Properties predicted by machine learning for possibly hypothetical materials:

## Cu2Hg2O3 (P2_1/m)
ML-r2SCAN+rVV10 results
shear modulus of elasticity: 13.7 GPa

## Gd3ScO6 (R-3), (11-20) surface
ML-r2SCAN meta-GGA results
VBM depth below vacuum: 4.39 eV

## Y7InFe8(116) (I4mm)
ML-r2SCAN meta-GGA results
surface energy: 1.20 J m-2

## tetragonal HgCdTe2(112) [zincblende (110)] deposited on cubic SrTiO3(110), lattice match 2
ML-r2SCAN+rVV10 with HSE06 band edges results
valence-band offset (HgCdTe2 minus SrTiO3): 2.34 eV

## BaTb3Zn4Sb5O8 (P2_1)
ML-r2SCAN meta-GGA results
electron effective mass m*: 0.38 m₀

## amorphous Al0.5Er0.5O1.09N0.27 on 4H-SiC
ML-r2SCAN with hybrid band edges results
remark: a learned potential made the glass; this method failed a lab check; 4f levels left out
CBO (barrier for electrons): 0.42 eV

## crystalline AlN/a-ZrO2
ML-r2SCAN meta-GGA results
remark: a learned potential made the glass; this method failed a lab check
effective work function (EWF): 3.69 eV

## Zr11SiN16 (C2)
ML-r2SCAN meta-GGA results
average linear thermal expansivity at T = 300 K: 7.8 10⁻⁶/K

## amorphous N60Si22Mg13Ta5 oxide
ML-HSE06 hybrid DFT results
remark: a learned potential made the glass
predicted bandgap energy with band tails included: 4.45 eV

## Ta3Au on ZnO(000-1)
ML-r2SCAN meta-GGA results
interface energy: -1.61 J m-2

## ThBi2Se6 (P42/m)
ML-r2SCAN and r2SCAN+rVV10 results
high-frequency dielectric constant ε∞: 11.1

## amorphous Te0.69Ge0.14Se0.1Si0.07
ML-r2SCAN+rVV10 results
remark: a learned potential made the glass
formation energy relative to the pure elements: 0.02 eV/atom

## Bi(0001)/MgAl2O4(001)
ML-r2SCAN+rVV10 results
remark: this method failed a lab check
work of separation (WoS): 0.31 J m-2

## Na4CdSi2Se6 (C2)
ML-r2SCAN meta-GGA results
mh*: 2.08 m₀

## CaMg7Zn10In3Co3 (P3m1)
ML-r2SCAN meta-GGA results
plasma frequency: 2.99 eV

## Cu2ScBSe4(102) (I-4)
ML-r2SCAN meta-GGA results
surface energy: 0.35 J m-2

## La16O16TeSe7 (C2/m), (100) surface
ML-r2SCAN meta-GGA results
surface energy: 0.72 J m-2

## V3Sn on Si(111)
ML-r2SCAN meta-GGA results
interface energy: 0.19 J m-2

## Mg5Zn2NiO8 (P4_2/m)
ML-r2SCAN+U, with HSE06's ε∞ results
static k value: 11.8

## monolayer MoTe2 on Ta(110)
ML-r2SCAN+rVV10 with HSE06 band edges results
remark: this method failed a lab check
ΦBn: 0.67 eV

## amorphous Ta88Al12 oxide
ML-r2SCAN meta-GGA results
remark: a learned potential made the glass
zero-frequency dielectric constant: 16.6

## AlN(0001)/Au3Zn interface
ML-r2SCAN with HSE06 band edges results
remark: this method failed a lab check
ΦBn: 2.37 eV

## Cu(001)/Li2O(110)
ML-r2SCAN+rVV10 results
remark: this method failed a lab check
work of separation (WoS): 1.11 J m-2

## Ti2Ir2BiAs (Pm), Te_As center
ML-r2SCAN with HSE06 band edges results
remark: further charges may be stable
(0/+) donor level above the valence band: 1.20 eV

## Sc3Fe2Ir3 (Pnma)
ML-r2SCAN meta-GGA results
predicted Eg: 0.00 eV

## C10H9BrO2(1-10) (P-1), from the bulk band edges
ML-r2SCAN meta-GGA results
VBM depth below vacuum: 5.61 eV

## YIn7Ga7N15 (P2), N on Ga's site
ML-r2SCAN with HSE06 band edges results
remark: further charges may be stable
(0/+) donor level above the valence band: 1.31 eV

## Fe16Ni5Ir15Ru4 (P1)
ML-r2SCAN meta-GGA results
ρ(300 K): 59 μΩ·cm

## Rh2HfAu (I4/mmm), (112) surface
ML-r2SCAN meta-GGA results
ΔE_ads(CH3) at the r²SCAN level: 0.20 eV

## MgCoCrO4 (P21)
ML-r2SCAN+U results
predicted Eg: 2.00 eV

## Ba2(AsO4)(OH) (P2/c)
ML-r2SCAN meta-GGA results
mh*: 8.3 m₀

## ordered NaBr0.5Cl0.5 (R-3m)
ML-r2SCAN meta-GGA results
predicted Eg: 5.10 eV